amorphous Hf52Zr32Al16 oxide
functional: ML-r²SCAN+rVV10
remark: a learned potential made the glass
gravimetric density: 7.39 g cm⁻³

a-Ti$_{0.61}$Ge$_{0.26}$Y$_{0.13}$O$_{1.935}$
functional: ML-r²SCAN
remark: a learned potential made the glass
energy of formation: -2.78 eV/atom

a-K$_{0.27}$Ga$_{0.08}$Te$_{0.65}$
functional: ML-r²SCAN+D3
remark: a learned potential made the glass
energy of formation: -0.45 eV/atom

In$_{0.0625}$Al$_{0.4375}$Ga$_{0.5}$N/In$_{0.3125}$Al$_{0.5625}$Ga$_{0.125}$N heterojunction (substrate: GaN(0001))
functional: ML-HSE06 with spin–orbit coupling
remark: this method failed a lab check
valence band lineup (In$_{0.0625}$Al$_{0.4375}$Ga$_{0.5}$N measured from In$_{0.3125}$Al$_{0.5625}$Ga$_{0.125}$N): -0.28 eV

AlAs0.5625P0.4375/AlAs on AlAs0.75Sb0.25(001)
functional: ML-HSE06 with spin–orbit coupling
remark: this method failed a lab check
valence band lineup (AlAs$_{0.5625}$P$_{0.4375}$ measured from AlAs): -0.10 eV

Mo$_{3}$Al$_{2}$C(110) contact on AlN(11-20)
functional: ML-r²SCAN+rVV10 with HSE06 band edges
remark: this method failed a lab check
φ$_{Bn}$: 2.59 eV

a-Ga$_{0.26}$Si$_{0.46}$Te$_{0.28}$
functional: ML-HSE
remark: a learned potential made the glass
predicted gap without tail states: 1.72 eV

ZnSe/GaAs$_{0.5}$Sb$_{0.5}$ heterojunction (substrate: GaAs(110))
functional: ML-HSE06 with spin–orbit coupling
remark: this method failed a lab check
valence band lineup (ZnSe measured from GaAs$_{0.5}$Sb$_{0.5}$): -1.63 eV

orthorhombic Ag$_{4}$InGe (Pmc2$_{1}$), (1 0 2) facet
functional: ML-r²SCAN
surface formation energy: 0.69 J/m^2

MgCd2·2H2O (C2/m), (110) surface
functional: ML-r²SCAN+rVV10
valence band maximum below the vacuum level: 5.46 eV

a-SiO$_{2}$/samarium oxide/a-HfO$_{2}$ heterostructure
functional: ML-r²SCAN
remark: a learned potential made the glass; this method failed a lab check; the HfO2 is largely crystalline
V$_{th}$ shift: -0.492 V

orthorhombic K$_{2}$SnSeS$_{2}$ (Cmcm)
functional: ML-HSE
predicted E$_{g}$: 2.67 eV

ML SnSe$_{2}$/PtTe$_{2}$ interface
functional: ML-r²SCAN+rVV10
W$_{ad}$ (unrelaxed): 0.31 J/m^2

a-SiTaO$_{x}$N$_{y}$ (Si:Ta = 95:5, O:N = 71:29)
functional: ML-r²SCAN
remark: a learned potential made the glass
predicted E$_{g}$ including tail states: 2.79 eV

trigonal AcScNpO$_{6}$ (P-31c)
functional: ML-r²SCAN+U
effective mass of electrons: 25.9 m_0

a-AlBN$_{2}$–GaN interface
functional: ML-r²SCAN with hybrid band edges
remark: a learned potential made the glass; this method failed a lab check
ΔE$_{c}$ (AlBN$_{2}$ minus GaN): 1.93 eV

Si(110)–FePt interface, with segregated As
functional: ML-r²SCAN with HSE06 band edges
remark: this method failed a lab check
φ$_{Bn}$: 0.47 eV

Ba$_{4}$Sb$_{2}$O(101)/NiTiO$_{3}$(10-14) interface, fit 2
functional: ML-r²SCAN+rVV10
remark: this method failed a lab check
W$_{sep}$: 1.09 J/m^2

Y2Cu4GaSi3 (P-4m2)
functional: ML-r²SCAN
free-carrier plasma frequency: 5.14 eV

BaSr2MgSi2O8 (P-3m1), Cu on Sr's site
functional: ML-r²SCAN with HSE06 band edges
remark: further charges may be stable
acceptor ionization energy (0/−1): 3.10 eV

hexagonal MnMoN$_{2}$ (P6$_{3}$/mmc)
functional: ML-r²SCAN
bulk modulus B: 255 GPa

orthorhombic Y$_{4}$RhPd$_{3}$ (Pmm2)
functional: ML-r²SCAN
average linear thermal expansion coefficient at 300 K: 11.1 ppm/K

MgCuP (Pnma), Al on Mg's site
functional: ML-r²SCAN with HSE06 band edges
remark: further charges may be stable
trap level E$_{t}$ − E$_{v}$ (+1/0): 0.45 eV

β-Al$_{0.75}$In$_{0.25}$GaO$_{3}$/β-AlGaO$_{3}$ heterojunction (substrate: β-Al$_{0.25}$In$_{0.5}$Ga$_{1.25}$O$_{3}$(010))
functional: an ML model of a dielectric-dependent hybrid with spin–orbit coupling
remark: this method failed a lab check
conduction band lineup (β-AlGaO$_{3}$ measured from β-Al$_{0.75}$In$_{0.25}$GaO$_{3}$): 0.46 eV

GaAs(001)–YIn$_{3}$ interface
functional: ML-r²SCAN with HSE06 band edges
remark: this method failed a lab check
φ$_{Bn}$: 0.27 eV

interface between Ir(111) and RhSi(001)
functional: ML-r²SCAN+rVV10
remark: this method failed a lab check
W$_{sep}$: 3.99 J/m^2

Si(110)–TiIr$_{3}$ interface
functional: ML-r²SCAN with HSE06 band edges
remark: this method failed a lab check
φ$_{Bn}$: 0.60 eV

a-SiTiO$_{x}$N$_{y}$ (Si:Ti = 97:3, O:N = 90:10)
functional: ML-r²SCAN
remark: a learned potential made the glass
predicted E$_{g}$ including tail states: 3.00 eV

monoclinic Cu$_{2}$CdGeTe$_{2}$S$_{2}$ (C2), neutral Ge vacancy, under germanium-rich conditions
functional: ML-r²SCAN+rVV10
ΔE$_{f}$: 2.26 eV

monoclinic RbF$_{4}$ (P2$_{1}$/c)
functional: ML-r²SCAN
effective mass of electrons: 13.2 m_0

orthorhombic lead bromide (PbBr$_{2}$) (Pnma), (0 0 1) facet
functional: ML-r²SCAN
r2SCAN-calculated adsorption energy E$_{ads}$ for CH$_{3}$: 1.85 eV

a-Ge$_{0.23}$Sb$_{0.1}$Se$_{0.14}$S$_{0.53}$
functional: ML-r²SCAN+rVV10
remark: a learned potential made the glass
modulus of elasticity in tension: 15.5 GPa